Estimates from a network trained on simulations.

rhombohedral Bi₂GeTe₄ (0001) deposited on orthorhombic ZnSiN₂ (010) | ML-r²SCAN+rVV10 (remark: this method failed a lab check) | work of separation W_sep 0.40 J m⁻²
Ge₁₇H₁₃BF₄N₂O₃ (P1̄) | ML-r²SCAN+rVV10 | estimated E_g 1.66 eV